ML estimates for materials that may not exist

[ML-DFT (r2SCAN)] glassy Mg₀.₃Si₀.₃₂S₀.₃₈ (remark: a learned potential made the glass): total dielectric constant (electronic + ionic) = 10.1
[ML-DFT (r2SCAN)] glassy Si₀.₂₈Se₀.₄₂S₀.₃ (remark: a learned potential made the glass): total dielectric constant (electronic + ionic) = 5.21
[ML-DFT (r2SCAN)] glassy Ge₀.₁₉Si₀.₃Te₀.₃Se₀.₂₁ (remark: a learned potential made the glass): total dielectric constant (electronic + ionic) = 12.6
[ML-DFT (r2SCAN)] amorphous Hf48Ge42Al10 oxide (remark: a learned potential made the glass): total dielectric constant (electronic + ionic) = 12.5
[ML-DFT (r2SCAN)] glassy Zn₀.₆₇Ga₀.₂₂Sn₀.₁₁O₁.₂₂ (remark: a learned potential made the glass): total dielectric constant (electronic + ionic) = 12.9
[ML-DFT (r2SCAN)] amorphous La75Co25 oxide (remark: a learned potential made the glass): total dielectric constant (electronic + ionic) = 23.5
[ML-DFT (r2SCAN)] glassy Hf₀.₉B₀.₁O₁.₉₅ (remark: a learned potential made the glass): total dielectric constant (electronic + ionic) = 17.8
[ML-DFT (r2SCAN)] glassy Zn₀.₆₃Si₀.₃₇O₁.₃₇ (remark: a learned potential made the glass): total dielectric constant (electronic + ionic) = 8.7
[ML-DFT (r2SCAN)] amorphous Zn82Fe18 oxide (remark: a learned potential made the glass): total dielectric constant (electronic + ionic) = 12.9
[ML-DFT (r2SCAN)] glassy Si₀.₈₇Ti₀.₀₆B₀.₀₇O₁.₉₆ (remark: a learned potential made the glass): total dielectric constant (electronic + ionic) = 3.95
[ML-DFT (r2SCAN)] glassy Au₀.₂₂Si₀.₆₁C₀.₁₇ (mass density 1.954 g cm⁻³) (remark: a learned potential made the glass): total dielectric constant (electronic + ionic) = 16.3
[ML-DFT (r2SCAN)] glassy Si₀.₄₇Y₀.₃₅B₀.₁₈O₁.₇₃₅ (remark: a learned potential made the glass): total dielectric constant (electronic + ionic) = 8.5